Machine-learning estimates.

When Cr3InGe6Au (Pm-3m) is calculated with ML-r²SCAN, the bulk resistivity at room temperature is 74 micro-ohm cm.
We ran ML-PBEsol on NaEuSe2 (R-3m) and found that its bulk resistivity at room temperature is 71 micro-ohm cm.
We ran ML-r²SCAN on Mg3Ba (Imm2) and found that its bulk resistivity at room temperature is 44.8 micro-ohm cm.
When Sr4TiSnRh2O12 (P-3m1) is calculated with ML-PBEsol, the bulk resistivity at room temperature is 99 micro-ohm cm.
When Zr4C3As (P63/mmc) is calculated with ML-r²SCAN, the bulk resistivity at room temperature is 28.4 micro-ohm cm.
When Ni3CuZn4 (P4/mmm) is calculated with ML-r²SCAN, the bulk resistivity at room temperature is 5.2 micro-ohm cm.
We ran ML-PBEsol on YRu4Al8 (I4/mmm) and found that its bulk resistivity at room temperature is 26.4 micro-ohm cm.
When Nb3V4ZnC4 (P-6m2) is calculated with ML-r²SCAN, the bulk resistivity at room temperature is 54 micro-ohm cm.